Estimates for ideal, clean interfaces

compound, method, remark, work of separation [J/m²]
Bi4Se3 (0001) [R-3m] covered by YSi (001) [Cmcm], ML-estimated r2SCAN+rVV10, -, 1.03
ScAl3 (100) [Pm-3m] covered by Ti (0001) [P63/mmc], ML-estimated r2SCAN+rVV10, -, 3.86
I4/mcm Fe2B(001) on Ibam V6Si5(010), ML-estimated r2SCAN+rVV10, -, 4.65
Rb2PbCl6 (110) [Fm-3m] covered by MgSc2S4 (110) [Fd-3m], ML-estimated r2SCAN+rVV10, -, 0.4
YCo5 (11-21) [P6/mmm] covered by TaNi2 (112) [I4/mmm], ML-estimated r2SCAN+rVV10, -, 5.17
NiAl(110) on VN(001) (rock salt structure), ML-estimated r2SCAN+rVV10, "this method has passed no lab check, and failed one on pairs that react", 1.56
Fm-3m Pt(100) on Fm-3m InTe(111), ML-estimated r2SCAN+rVV10, -, 2.89
TiO2-terminated SrTiO3 (001) (cubic perovskite structure)–Li (110) interface, ML-estimated r2SCAN+rVV10, this method failed a lab check: a work of adhesion's change between two substrates, 2
GeO2 (110) [P42/mnm] covered by Pt2Si (100) [I4/mmm], ML-estimated r2SCAN+rVV10, this method failed a lab check: work of separation, 1.04
VTc (100) [Pm-3m] covered by Co (0001) [P63/mmc], ML-estimated r2SCAN+rVV10, -, 4.97
Pm-3m YB6(111) on P-3m1 Ba5Ta4O15(0001), ML-estimated r2SCAN+rVV10, this method failed a lab check: work of separation, 0.93
AlO2H (100) [Pnma] covered by Ba2CaWO6 (001) [I4/m], ML-estimated r2SCAN+rVV10, -, 1.19